crystal & space group & system & functional & electron effective mass m* [m0] \\
\hline
Rb6VCl8 & Fm-3m, No. 225 & - & ML-r²SCAN+U+rVV10 & 0.64 \\
Sr2CaSi3O9 & P4/mmm, No. 123 & carriers: electrons & ML-HSE06 with spin-orbit coupling where it matters, over all directions & 0.47 \\
Sr2As6O11 & P1, No. 1 & - & ML-DFT (r2SCAN) & 2.8 \\
Rb6TiNb3PbO7F15 & Cm & - & ML-r²SCAN+rVV10 & 2.47 \\
Y3NbO7 & P-1, No. 2 & - & ML-DFT (r2SCAN) & 2.46 \\
Th5Mg5Tl10Te12O8 & P2/m & - & ML-r²SCAN+rVV10 & 0.58 \\
Zn2NF & R-3m, No. 166 & - & ML-DFT (r2SCAN) & 0.257 \\
CuMg14NiO16 & Pmmm, No. 47 & - & ML-r²SCAN+U+rVV10 & 3.7 \\
CaSn(AsO4)2 & C2/m, No. 12 & - & ML-DFT (r2SCAN) & 0.46 \\
Ca15PbBi32O64 & C2/m, No. 12 & - & ML-r²SCAN+rVV10 & 0.61 \\
CsY3F10 & Fm-3m, No. 225 & - & ML-DFT (r2SCAN) & 1.22 \\
ZnZrN2 & P3m1 & - & ML-DFT (r2SCAN) & 1.42 \\
Cs4Rb2Si3S9 & P-1, No. 2 & - & ML-r²SCAN+rVV10 & 0.94 \\
C14H8Br2Se2 & C2/c, No. 15 & - & ML-r²SCAN+rVV10 & 2.63 \\
KLiMoCl6 & P21/m & - & ML-r²SCAN+U+rVV10 & 5.9 \\
Fr2LiScF6 & Fmm2, No. 42 & - & ML-DFT (r2SCAN) & 4.9 \\
Rb2LaP2S7 & C2/c, No. 15 & - & ML-r²SCAN+rVV10 & 1.73 \\
Na3In(PS4)2 & C2/m, No. 12 & - & ML-DFT (r2SCAN) & 0.92 \\
K12Mg3CrCu9F38 & C2/m & - & ML-r²SCAN+U & 7.2 \\
LaAgPF & P4/nmm & - & ML-DFT (r2SCAN) & 0.270 \\
BiMgF5 & C2/c, No. 15 & - & ML-DFT (r2SCAN) & 1.29 \\
C6H6AgClO3S & P21/c, No. 14 & - & ML-r²SCAN+rVV10 & 3.7 \\
Cs2MgSiTe4 & Fddd & - & ML-r²SCAN+rVV10 & 0.77 \\
Cu2Si3MoO11 & R-3, No. 148 & - & ML-r²SCAN+U & 14.3 \\